Neural-network predictions (not simulated directly)

According to ML-r²SCAN+U, Al9CrO12(BO3)2 in P1, triclinic (remark: without LO-TO splitting) has a highest Γ-point phonon frequency of 1415 cm^-1.